{"formula": "Sr2Y4Hf2TiSi6", "sg": "Fmmm", "xc": "ML-r²SCAN+rVV10", "formation enthalpy [eV per atom]": -0.65}
{"formula": "Lu2MnO4", "sg": "R-3m", "xc": "ML-r²SCAN+U", "bulk modulus K [GPa]": 147}
{"formula": "Sr3Ga3N5", "sg": "P-1", "case": "(21-2) surface plane", "xc": "ML-r²SCAN", "surface energy γ [J m-2]": 0.95}
{"formula": "non-crystalline Fe71Hf22P7", "xc": "ML-r²SCAN", "remark": "a learned potential made the glass", "formation energy per atom [eV per atom]": -0.09}
{"formula": "a-SiO2/a-HfO2 interface with RaO_x interlayer", "xc": "ML-r²SCAN", "remark": "a learned potential made the glass; this method failed a lab check; the HfO2 is largely crystalline", "threshold voltage shift [V]": -1.120}
{"formula": "AuRe on top of ZrO2, with 2 interfacial O atoms per nm²", "xc": "ML-r²SCAN", "remark": "a learned potential made the glass; this method failed a lab check", "effective work function of the metal on the dielectric [eV]": 4.83}
{"formula": "interface of GaSb with Al0.3125Ga0.6875P0.75Sb0.25 (substrate: InP(001))", "xc": "ML-HSE06+SOC", "remark": "this method failed a lab check", "band offset CBM(Al0.3125Ga0.6875P0.75Sb0.25) − CBM(GaSb) [eV]": -0.32}
{"formula": "Zr5ScGe3", "sg": "P6_3/mcm", "case": "neutral v_Ge, Ge-rich", "xc": "ML-r²SCAN", "defect formation energy [eV]": 4.02}
{"formula": "LiScRh", "sg": "Cmcm", "xc": "ML-r²SCAN", "electron-phonon resistivity at 300 K [uOhm cm]": 19.7}
{"formula": "Au(110)/single-layer arsenene junction", "xc": "ML-r²SCAN+rVV10", "unrelaxed work of separation W_sep [J m-2]": 1.00}
{"formula": "ZrGe3", "sg": "Pm-3m", "xc": "ML-r²SCAN", "formation enthalpy [eV per atom]": -0.16}
{"formula": "Ti4Nb2N7", "sg": "P-4m2", "xc": "ML-DFT-LDA", "estimated bandgap energy [eV]": 0.00}
{"formula": "Zr3Co on top of HfSiO4", "xc": "ML-r²SCAN", "remark": "a learned potential made the glass", "unrelaxed work of separation [J m-2]": 2.67}
{"formula": "AgNb(PO4)2", "sg": "Cm", "case": "(112) surface plane", "xc": "ML-r²SCAN", "surface energy γ [J m-2]": 0.67}
{"formula": "Sc6Ni9GePb6S10", "sg": "P31m", "xc": "ML-r²SCAN", "formation enthalpy [eV per atom]": -1.00}
{"formula": "La2OBr3", "sg": "C2/m", "xc": "ML-r²SCAN", "average linear thermal expansion coefficient at 300 K [ppm/K]": 16.2}